Note: every value here is a machine-learned estimate of the named method's result; none was calculated or measured. Some random noise has been added.

For a system consisting of Pd at an interstitial site and Pt substituting for Ge side by side in SiGe, ordered as zinc blende (the real alloy is random), the estimated HSE06 binding energy (separated minus paired, all defects neutral) is 1.45 eV.
The interface segregation energy (lowest-energy interface site minus semiconductor bulk site) that estimated r2SCAN assigns to an interface between Zn and Ge(001) containing Zr at an interstitial site (remark: an idealized interface) is -2.60 eV.
The table lists the estimated r2SCAN interfacial segregation energy (energy at the preferred interface site, taking the semiconductor interior as zero) for an interface between V (bcc) and Ge(001) containing interstitial N (remark: an idealized interface) as about -3.4 eV.
With estimated HSE06, the defect-defect binding energy for an interstitial S atom next to N on the O sublattice in polar orthorhombic HfO2 (remark: all defects neutral) is 1.37 eV.
For one Nb atom in an interstitial position adjacent to a single Zr atom replacing Cd in zinc-blende CdTe, the binding energy (energy released when two neutral defects form a neutral pair) at the estimated HSE06 level of theory is 1.8 eV.
If you need the pair stabilization energy (energy saved by combining two neutral defects into a neutral complex) for Cr substituting for Be in the first coordination shell of one Ta atom in place of a host Be atom in BeO (P63mc), estimated HSE06 gives 2.0 eV.
As for Al3Sc(111) on C40-type TaSi2(0001) with F at 2/3 monolayer coverage between them (remark: not checked against measurements), the relaxed separation work (lower of the values for leaving the impurity on the film or on the substrate) with estimated r2SCAN comes out at 0.7 J/m2.
Entry for S at a site normally held by Si at an interface site in the ZrNi3/Si(001) stack (remark: an idealized interface): estimated r2SCAN energy of segregation (dopant at the optimal interface site minus dopant in the semiconductor) = about -2.3 eV.
